Predictions of a model fitted to DFT

CaMgAlSbN4 (space group P1) by ML-r2SCAN+rVV10 -> calculated density 4.23 g/cc
BaZnAg3 (space group P63/mmc) by ML-r²SCAN -> calculated density 7.37 g/cc
Y6IrIn (space group I4/mmm) by ML-r²SCAN -> calculated density 6.14 g/cc
Y₃Rh₇Ge₄ (space group I4̄3m, #217) by ML-r²SCAN -> calculated density 8.85 g/cc
Sc₄MgOs₂Se (space group P6̄m2, #187) by ML-r²SCAN -> calculated density 6.96 g/cc
Rb2Sr3O4 (space group C2/m) by ML-r2SCAN+U -> calculated density 4.27 g/cc
Gd₂Ti₃Sb₄ (space group Ibam, #72) by ML-r²SCAN -> calculated density 7.40 g/cc
HfV3Co4 (space group Pmmm) by ML-r²SCAN -> calculated density 9.2 g/cc
Nb5W4Os (space group P4/mmm) by ML-r²SCAN -> calculated density 14.0 g/cc
PbSnO₃ (space group P2₁/c, #14) by ML-r²SCAN -> calculated density 7.98 g/cc
Ba₃La(CN₂)₂F₅ (space group Cm, #8) by ML-HSE -> calculated density 4.75 g/cc
WH2 (space group Fm-3m) by ML-GGA-PBEsol -> calculated density 13.1 g/cc